{"compound": "junction between AlP₀.₂₅Sb₀.₇₅ and In₀.₈₇₅Ga₀.₁₂₅As₀.₉₃₇₅P₀.₀₆₂₅ on a (110) InP substrate", "method": "ML-HSE06 + SOC", "remark": "this method failed a lab check", "conduction band offset (second layer relative to the first layer) [eV]": -0.79}
{"compound": "Wadsley–Roth Nb₉O₂₁(PO₄)", "space_group": "I4̄, No. 82", "method": "ML-DFT (r2SCAN)", "valence-band hole effective mass [m_e]": 4.9}
{"compound": "Mn₇SiO₁₆ (221)", "space_group": "Cmmm, No. 65", "method": "ML-DFT (r2SCAN)", "surface formation energy [J/m2]": 1.37}
{"compound": "glassy Zr₀.₅₉Sr₀.₄₁O₀.₆₅₁N₀.₆₂₆", "method": "ML-r2SCAN+rVV10", "remark": "a learned potential made the glass", "dens. [g/cm³]": 4.90}
{"compound": "La₃NiO₆", "space_group": "P2/m, No. 10", "system": "neutral V_O defect, under oxygen-rich conditions", "method": "ML-DFT (r2SCAN)", "energy of formation [eV]": 1.87}
{"compound": "bilayer HfTiS₄", "method": "ML-r2SCAN+rVV10", "remark": "this method failed a lab check", "work of separation [J/m2]": 0.291}
{"compound": "La₄Sn₄H₁₄C₁₅O₁₃", "space_group": "C2/c, No. 15", "method": "ML-r2SCANh", "estimated electronic band gap [eV]": 3.98}
{"compound": "HfVZn", "space_group": "Pnma, No. 62", "method": "ML-r2SCAN+rVV10", "B_0 [GPa]": 121}
{"compound": "SrMoO(PO4)2", "space_group": "P4/ncc", "system": "at 300 K", "method": "ML-r2SCAN+U", "lattice thermal conductivity without isotope scattering [W m⁻¹ K⁻¹]": 1.70}
{"compound": "Cu3VTe4", "space_group": "P-42m", "system": "V and Te on each other's sites, charge: 0", "method": "ML-r2SCAN+rVV10", "close anti-site pair energy [eV]": 4.66}
{"compound": "ZrSnSe₃", "space_group": "C2/m, No. 12", "method": "ML-r2SCAN+rVV10", "B_0 [GPa]": 27.7}
{"compound": "SrPt₃Ga₄", "space_group": "P4/mmm, No. 123", "method": "ML-DFT (r2SCAN)", "ω_p [eV]": 5.80}